Estimates, from a fitted model

ML-estimated lattice constant c [Å]:
tetragonal Ce$_{0.6}$Nd$_{0.4}$AlGe (I4$_{1}$md): 15.58
LiNdEuH2S2 (I4/mmm): 11.65
tetragonal Ge$_{2}$BrO (P4$_{3}$2$_{1}$2): 10.05
tetragonal Ba$_{2}$SiF$_{2}$S$_{3}$ (I4): 8.65
Ga7Ag3Tb (R-3c): 11.38
GdSiMo (P4/nmm): 7.66
tetragonal CaZnGa$_{2}$ (I4/mmm): 8.86
rhombohedral Cs$_{3}$K$_{21}$Te$_{12}$O$_{16}$ (R-3c): 12.82
tetragonal Zn$_{10}$CoRu$_{2}$ (P4$_{2}$/nnm): 7.98
tetragonal CaW$_{0.2}$Mo$_{0.8}$O$_{4}$ (I4$_{1}$/a): 12.06
tetragonal Ca$_{8}$Ge$_{3}$Sb$_{5}$ (I4/mmm): 10.24
tetragonal LiNiSb (P4/nmm): 5.63
tetragonal PrFe$_{2}$O$_{2}$ (I4/mmm): 10.14
trigonal Sm$_{2}$STe$_{2}$ (P-3m1): 11.25
LiMnC3N3 (R-3): 9.85
hexagonal PdNiF (P6$_{3}$/mmc): 6.74
tetragonal CeSn$_{2}$Ru$_{2}$ (I4/mmm): 11.45
NiSe4SnTl2 (I-4): 7.09
Ba4P2Se (I-42d): 12.87
rhombohedral ScTlTe$_{1.4}$Se$_{0.6}$ (R-3m): 24.97
rhombohedral Li$_{0.98}$Na$_{0.02}$VIn$_{0.005}$O$_{3}$ (R3c): 11.96
hexagonal ReOs$_{3}$ (P6$_{3}$/mmc): 4.862
rhombohedral Co$_{3}$Sn$_{2}$S$_{1.05}$Se$_{0.95}$ (R-3m): 15.18
tetragonal CuAlF$_{4}$ (P-42c): 8.03
GdCu4Ga8 (I4/mmm): 8.01
hexagonal Zr$_{6}$WSb$_{2}$ (P-62m): 4.035
SmAgTeF (P4/nmm): 9.39
tetragonal CaMo$_{3}$O$_{8}$ (P4$_{2}$/m): 7.20
tetragonal CaCo$_{2}$P$_{2}$O$_{8}$ (I4$_{1}$cd): 9.30
tetragonal NaSiAs (P4/nmm): 9.89
tetragonal LaSb$_{0.5}$Gd$_{0.5}$Te (P4/nmm): 13.76
RbKS (P4/nmm): 8.20